Output of a DFT surrogate for materials that may not exist (not simulated directly):

1. amorphous DyGaO3 on InGaAs2: ML-r²SCAN with hybrid band edges (remark: a learned potential made the glass; this method failed a lab check; 4f levels left out) conduction band offset of DyGaO$_{3}$ with respect to InGaAs$_{2}$ 1.9 eV
2. monoclinic Sr$_{2}$YCoO$_{5}$ (strontium yttrium cobalt oxide) [#9], migration of the O vacancy, ion charge: -2, path: the easiest: ML-r²SCAN on a learned potential's paths migration barrier 0.6 eV
3. orthorhombic Y$_{4}$Sc$_{6}$Cu$_{3}$Ge (yttrium scandium copper germanide) [#69]: ML-r2SCAN ħω_p 1.7 eV
4. InSiSnZnO$_{x}$ glass (In:Si:Sn:Zn = 59:20:13:8): ML-r²SCAN+rVV10 (remark: a learned potential made the glass) gravimetric density 5.9 g/cm3
5. triclinic PbPr6S4(PS4)4 [No. 2]: ML-HSE06 ε$_{inf}$ 5.9
6. orthorhombic Rb$_{2}$MgAs$_{2}$ (rubidium magnesium arsenide) [#63]: ML-r²SCAN and r²SCAN+rVV10 ε$_{inf}$ 6.1
7. V(110) on CaWO4(001) (scheelite structure): ML-r²SCAN+rVV10 with HSE06 band edges n-type SBH 1.1 eV
8. PbCrO4 [I41/amd], (110) surface, from the bulk band edges: ML-HSE06 ionization potential (IP) 8.1 eV
9. RuAl(110) on top of BaO-ended BaZrO$_{3}$(001): ML-r²SCAN+rVV10 (remark: this method failed a lab check) ideal work of separation (W$_{sep}$) 0.9 J m⁻²
10. monoclinic ScTe$_{2}$ (scandium telluride) [#12], neutral Te-site vacancy (V$_{Te}$), Te-rich: ML-r²SCAN+rVV10 energy of formation 0.7 eV
11. amorphous HfO$_{2}$ with a Ti$_{3}$Cd overlayer: ML-r2SCAN (remark: a learned potential made the glass; this method failed a lab check) effective gate work function φ$_{m}$,eff 3.6 eV
12. tetragonal Al$_{2}$HfS$_{5}$ (aluminum hafnium sulfide) [#119], (118) face: ML-r²SCAN+rVV10 γ$_{surf}$ 0.5 J m⁻²